Machine-learning estimates, not calculations

{"compound": "rhombohedral Bi3Se4 (0001) covered by cubic LaB6 (111)", "method": "ML-estimated r²SCAN+rVV10", "work of separation [J/m²]": 0.39}
{"compound": "SiO2 (101) (P4_12_12) covered by NaCl-type LiI (111)", "method": "ML-estimated r²SCAN+rVV10", "work of separation [J/m²]": 1.45}
{"compound": "Os (0001)/MgSiN2 (100) (β-NaFeO2 type)", "method": "ML-estimated r²SCAN+rVV10", "remark": "this method failed its lab check", "work of separation [J/m²]": 2.57}
{"compound": "cubic NiMnSb (111) covered by B2 SmRh (111)", "method": "ML-estimated r²SCAN+rVV10", "work of separation [J/m²]": 3.29}